{"formula": "Cs2Rb4Hf6Mn12O39", "sg": "#163", "xc": "ML-DFT-r2SCAN", "static k value": 11.5}